ML-r²SCAN+rVV10 with HSE06 band edges predicts that the gold (110)/ML MoSSe (S side down) junction (remark: this method failed a lab check) has an n-type SBH of 0.38 eV.